Machine-learning estimates, not calculations

1. α-Al2O3 (space group R-3c), complex of F at an O site and a Be interstitial: ML-predicted HSE06 energy gain upon F_O(-1) + Be_i(0) → F_O–Be_i(-1) 1.32 eV
2. m-ZrO2, nearest-neighbour configuration of the Cu-on-Zr substitution and Ti at a site normally held by Zr: ML-HSE06 energy gain upon Cu_Zr(-3) + Ti_Zr(-1) → Cu_Zr–Ti_Zr(-4) -0.29 eV
3. Si2N2O (space group Cmc21), interstitial B atom [+1], orthorhombic: ML-estimated HSE06 migration barrier 1.52 eV
4. beta-Si3N4, Sr on Si's site next to Ti on Si's site: estimated HSE06 binding energy (positive if they attract) (Sr_Si(-1) + Ti_Si(0) → Sr_Si–Ti_Si(-1)) 0.46 eV
5. HfO2, diffusing Pd interstitials in the +2 charge state, polar orthorhombic: ML-estimated HSE06 diffusion barrier 2.67 eV
6. hexagonal BN, Si at a site normally held by B and the Sr_B substitutional defect on neighbouring sites: ML-estimated HSE06 complex binding energy for total charge +1 0.96 eV
7. silicon, nearest-neighbour pair of O on the Si sublattice and the As-on-Si substitution: ML-estimated HSE06 binding energy (positive if they attract) (As_Si(+1) + O_Si(0) → As_Si–O_Si(+1)) 1.24 eV
8. zinc-blende InP, Nb_In-V_P complex: ML-estimated HSE06 (remark: shallow levels aren't counted) transition level for 0/-1 relative to the VBM 1.17 eV
9. anatase TiO2, -6 state of substitutional Zn on the Ti sublattice diffusing with a Ti vacancy: ML-predicted HSE06 migration barrier 2.1 eV
10. 4H-SiC (space group P63mc), P in place of one C atom next to a Pd atom occupying a C site: estimated HSE06 (remark: shallow levels aren't counted) ε(0/-1) above the valence band maximum 2.42 eV
11. ZnSe (space group F-43m), Te hopping via vacancies, zinc-blende, on Se's site, paired with a vacancy of Se, charge 0: surrogate r2SCAN migration enthalpy 2.44 eV
12. In2O3 (space group Ia-3), Ta_In bound to a nearest-neighbour In vacancy, q = -1, bixbyite: ML-predicted r2SCAN migration barrier 3.05 eV